Q: What does ML-r²SCAN give for Ca3ZnCuNi (space group P1)?
A: The formation energy is -0.13 eV per atom.

Q: What does ML-r²SCAN give for Sb2PRu3Pt5 (space group I41md, #109)?
A: The formation energy is -0.28 eV per atom.

Q: What does ML-r²SCAN give for Pd4Pr3Ge4 (space group Immm, #71)?
A: The formation energy is -0.94 eV per atom.

Q: What does ML-r²SCAN give for Nb3AsS6 (space group P63/mcm, #193)?
A: The formation energy is -1.01 eV per atom.

Q: What does ML-r²SCAN give for Au4Sn2Ga7Sc4Ca (space group I-4m2, #119)?
A: The formation energy is -0.63 eV per atom.

Q: What does ML-r2SCAN+rVV10 give for Co4AgRb3O8 (space group P21/c, #14)?
A: The formation energy is -1.26 eV per atom.

Q: What does ML-r2SCAN+rVV10 give for Na3SrEu2P2As (space group Amm2)?
A: The formation energy is -1.03 eV per atom.

Task: estimate the ML-r2SCAN+rVV10 result for YLa3Rb4S8 (space group R-3m, #166).
Answer: formation energy -2.20 eV per atom